These calculated values have been blurred a little, so none is exact

HfZrO4 (Pc), La substituting for Hf immediately neighbouring a vacancy left by a missing O atom, an ordered alloy / approximate HSE06 / E(+1/0) − E_VBM: 3.63 eV
monoclinic ZrO2, Si on the Zr site beside Si at a Zr site / approximate HSE06 (remark: some electrons of Si_Zr–Si_Zr(-2) may be the host's own) / E(0/-2) − E_VBM: 4.46 eV
bulk 2H-WSe2, interstitial H atom directly beside the Cl-on-Se substitution / approximate HSE06 / equilibrium binding energy at the valence band's top: -0.57 eV
hexagonal La2O3 (P-3m1), Si occupying one La site directly beside Hf at a site normally held by La / approximate HSE06 / energy released by the reaction Hf_La(+1) + Si_La(+1) → Hf_La–Si_La(+2): 0.59 eV